Provenance: each value below was estimated by a machine-learned model emulating the named method, and none was calculated or measured. Some random noise has been added.

Entry for the interface between Zn(0001) and β-gallia-type Ga2O3(100) containing 12.3 C atoms per square nanometre (remark: this method failed a lab check: a work of adhesion's change between two substrates): ML-predicted r2SCAN+rVV10 relaxed work of separation (cost per unit area of detaching the film, with the impurity on the more favourable face) = 0.38 J/m^2.
In ML-predicted r²SCAN, the work of separation (relaxed separated slabs minus the joined interface, per unit area, with the impurity on its preferred side) associated with the interface between Cu(111) and HfSiO4(100) containing H at an areal density of 14.0 nm^-2 (remark: not checked against measurements) is 0.0 J/m^2.
Turning to the Ca(111)/TiN(110) boundary decorated with 5.0 atoms/nm² of C (remark: not checked against measurements), the ML-predicted r²SCAN interfacial work of separation amounts to about 2.4 J/m^2.
Using ML-predicted r2SCAN+rVV10, we find that the relaxed separation energy per unit area for the Pb(001)-on-Sn-terminated Zr2SnC(0001) interface carrying a sheet density of 1.0e15 B atoms per cm² (remark: this method has passed no lab check, and failed one on pairs that react) is about 1.1 J/m^2.
If ML-predicted r2SCAN+rVV10 is used for Sc(0001) on B-terminated ZrB2(0001) with N at 4.9 atoms per nm² trapped beneath the film (remark: this method has passed no lab check, and failed one on pairs that react), the resulting interfacial work of separation is 5.4 J/m^2.
The ML-predicted r2SCAN+rVV10 functional places the relaxed interfacial work of separation for Ni(001) on N-terminated ε-TaN-type TaN(11-21) with 1.1e15 atoms/cm² of O between them (remark: this method has passed no lab check, and failed one on pairs that react) at 1.1 J/m^2.
Here the interfacial work of separation (both surfaces relaxed, impurity retained by the one that binds it more strongly) for AgMg(110)/MoB(112) with 5.2 atoms of H per square nanometre between film and substrate (remark: not checked against measurements) is given by ML-predicted r²SCAN as 1.68 J/m^2.
ML-predicted r2SCAN+rVV10 relaxed interfacial work of separation for Sc(0001)/Si2N2O(110) with N at an areal density of 12.9 nm^-2 between film and substrate (remark: this method failed its lab check): 2.29 J/m^2.
